Surrogate-model predictions

## B2 SmRh (110) grown on cubic Li2Se (110)
surrogate r²SCAN+rVV10 results
remark: this method failed a lab check: work of separation
work of separation: 1.02 J m⁻²

## D019 Ti3Al (20-21) grown on tetragonal Mo2B (101)
surrogate r²SCAN+rVV10 results
work of separation: 4.85 J m⁻²

## Pa-3 CuS2(100) on Im-3m Cr(100)
surrogate r²SCAN+rVV10 results
work of separation: 4.35 J m⁻²

## trigonal Ta2C (0001) grown on α-Co2Si (001)
surrogate r²SCAN+rVV10 results
work of separation: 4.95 J m⁻²

## orthorhombic Cu2CdGeS4 (010) grown on rhombohedral MgCN2 (01-12)
surrogate r²SCAN+rVV10 results
work of separation: 0.34 J m⁻²

## cubic Xe (110) grown on tetragonal InGaAs2 (112) [zincblende (110)]
surrogate r²SCAN+rVV10 results
work of separation: 0.22 J m⁻²

## cubic LuPd (100) grown on orthorhombic Ti6Ge5 (010)
surrogate r²SCAN+rVV10 results
work of separation: 2.87 J m⁻²

## NiAl (110) on PtCoO2 (11−20) (delafossite type)
surrogate r²SCAN+rVV10 results
remark: this method has passed no lab check, and failed one on pairs that react
work of separation: 2.85 J m⁻²

## hexagonal Pm (0001) grown on orthorhombic Rb2PtS2 (011)
surrogate r²SCAN+rVV10 results
remark: this method failed a lab check: work of separation
work of separation: 1.15 J m⁻²

## F-43m Li2AgSb(110) on Fm-3m PbTe(110)
surrogate r²SCAN+rVV10 results
work of separation: 0.98 J m⁻²

## hexagonal HfB2 (11-20) grown on β-TeO3 (01-12)
surrogate r²SCAN+rVV10 results
remark: this method failed a lab check: work of separation
work of separation: 5.45 J m⁻²

## perovskite Ti3AlN (110) grown on tetragonal Ga2AsP (112) [zincblende (110)]
surrogate r²SCAN+rVV10 results
remark: this method failed a lab check: work of separation
work of separation: 2.95 J m⁻²